Output of a DFT surrogate for known or invented materials.

C6H12Cl2GeSe2 (space group Cmc21)
functional: ML-r2SCAN+rVV10 and r2SCAN
strongest IR peak position: 575 cm-1

Ca2Sr5Se6S (space group P63/mmc, no. 194)
functional: ML-r2SCAN+rVV10 and r2SCAN
strongest IR peak position: 178 cm-1

MoS3 (space group Cmcm)
functional: ML-DFT-r2SCAN
strongest IR peak position: 329 cm-1

VF3·2H2O (space group P21/c, no. 14)
functional: ML-r2SCAN+U+rVV10 and HSE06
strongest IR peak position: 3554 cm-1

TaAlMn2O6 (space group P1, no. 1)
functional: ML-r2SCAN+U and HSE06
strongest IR peak position: 412 cm-1

CrSrF5 (space group P212121, no. 19)
functional: ML-r2SCAN+U and HSE06
strongest IR peak position: 540 cm-1

Be2HfF8 (space group C2/m, no. 12)
functional: ML-r2SCAN+rVV10 and r2SCAN
strongest IR peak position: 795 cm-1

Be3Cs2S4 (space group Ibam, no. 72)
functional: ML-DFT-r2SCAN
strongest IR peak position: 453 cm-1

potassium disulfate (space group C2/c, no. 15)
functional: ML-DFT-r2SCAN
strongest IR peak position: 1129 cm-1

CaBi2O21P6 (space group C2/m, no. 12)
functional: ML-DFT-r2SCAN
strongest IR peak position: 1061 cm-1

lanthanum orthovanadate (space group P2/c, no. 13)
functional: ML-DFT-r2SCAN
strongest IR peak position: 703 cm-1

Sr2YAg5Se6 (space group C2/m)
functional: ML-DFT-r2SCAN
strongest IR peak position: 143 cm-1

In9O10 (space group P-1, no. 2)
functional: ML-r2SCAN+U and HSE06
strongest IR peak position: 374 cm-1

SnCs3F7 (space group P4/mbm, no. 127)
functional: ML-DFT-r2SCAN
strongest IR peak position: 540 cm-1

NiGa3Sc4N9 (space group Cmc21, no. 36)
functional: ML-r2SCAN and HSE06
strongest IR peak position: 470 cm-1

Mo2Sn2Pr2P4O23 (space group P2/m, no. 10)
functional: ML-DFT-r2SCAN
strongest IR peak position: 942 cm-1

LiN5 (space group Pnma)
functional: ML-DFT-r2SCAN
strongest IR peak position: 1900 cm-1

AgHf2As3O12 (space group R-3c, no. 167)
functional: ML-DFT-r2SCAN
strongest IR peak position: 853 cm-1

caesium trifluoride (space group I4/mcm, no. 140)
functional: ML-DFT-r2SCAN
strongest IR peak position: 379 cm-1

Ca3CdSe3S (space group Pm-3m)
functional: ML-r2SCAN+rVV10 and r2SCAN
strongest IR peak position: 180 cm-1

HfH2TeO6 (space group Cm, no. 8)
functional: ML-r2SCAN+U and HSE06
strongest IR peak position: 1903 cm-1

CrMgSF5 (space group P-1, no. 2)
functional: ML-r2SCAN+U and HSE06
strongest IR peak position: 510 cm-1

Rb3CoNO3Cl4 (space group Pnma, no. 62)
functional: ML-r2SCAN+U and HSE06
strongest IR peak position: 1440 cm-1

Cs7AgPb8 (space group Pa-3)
functional: ML-DFT-r2SCAN
strongest IR peak position: 80 cm-1

TlInTeSe4 (space group I-4)
functional: ML-r2SCAN+rVV10 and r2SCAN
strongest IR peak position: 138 cm-1

TlF3 (space group R-3c)
functional: ML-DFT-r2SCAN
strongest IR peak position: 437 cm-1

Y3GaSe6 (space group Cmc21)
functional: ML-DFT-r2SCAN
strongest IR peak position: 175 cm-1

Sn4Ni3Zr3 (space group I-43d, no. 220)
functional: ML-DFT-r2SCAN
strongest IR peak position: 184 cm-1

Dy2O6Mo (space group C2/c, no. 15)
functional: ML-DFT-r2SCAN
strongest IR peak position: 691 cm-1

Ta2Pt4O9 (space group P-3c1, no. 165)
functional: ML-r2SCAN+U and HSE06
strongest IR peak position: 616 cm-1

CaPrSbO (space group P4/nmm, no. 129)
functional: ML-DFT-r2SCAN
strongest IR peak position: 320 cm-1

In2LiNaF8 (space group Cmcm, no. 63)
functional: ML-DFT-r2SCAN
strongest IR peak position: 432 cm-1